Approximate values: calculated results with some random noise added.

The binding energy (positive if they attract) (between neutral defects) obtained with approximate DFT-HSE06 for N at the O position next to Sr at the La position in hexagonal lanthanum oxide (remark: the host may rearrange around N_O–Sr_La(0)) is about 2.0 eV.
In approximate DFT-HSE06, the binding energy (positive if they attract) (between neutral defects) associated with Si at the Hf position next to Zr at the Hf position in monoclinic hafnium oxide is about -0.05 eV.
If approximate DFT-HSE06 is used for Cd at the In position next to a missing In atom in zinc-blende indium phosphide (F-43m, #216) (remark: Cd_In–v_In(0) can rearrange into a lower defect; the host may rearrange around Cd_In–v_In(0); Cd_In–v_In can rearrange into a lower defect), the resulting transition level below conduction band (0/-3) is about -0.17 eV.
Checked the approximate DFT-r2SCAN segregation energy per defect for the Mo Σ3(112) GB with a vacancy at the tight site (4× supercell) and got -0.46 eV.
Entry for the Sn impurity occupying Si site 3 in the amorphous Ti0.50Si0.50 contact film on Si (sample 14, neighbouring atoms: 7 Ti and 3 Si): approximate r2SCAN (VASP, relaxed) shift of the electron barrier = about -0.06 eV.
The approximate r2SCAN+rVV10 number for the work of separation of La2O3(0001) (P-3m1) on top of La2SiO5(100) (P21/c) is 0.8 J/m².
Note that the approximate DFT-HSE06 metastable transition level below conduction band (-1/-2) for La on Hf's site next to a vacancy of O in HfO2 (Pca21) is about 0.26 eV.
The hole barrier that approximate r2SCAN+rVV10 with HSE06 band edges assigns to a ThTe(100) (Pm-3m)/ZrO2(100) (P42/nmc) stack (remark: this method failed a lab check: a barrier's change between two metals on one substrate) is 5.4 eV.
Estimated transition level above valence band (+4/+2) for C on O's site next to Si on Hf's site in HfO2 (Pca21) (approximate DFT-HSE06): 2.8 eV.
For the binding energy (positive if they attract) (between neutral defects) of Zn on Ga's site next to a vacancy of O in InGaZnO4 (P2/m, an ordered alloy), approximate DFT-HSE06 yields about 3.0 eV.
[approximate DFT-r2SCAN] The top of the highest hop in which the guest moves for vacancy-mediated Ru diffusion on the Au sublattice in fcc gold (Fm-3m, #225) is 1.32 eV.
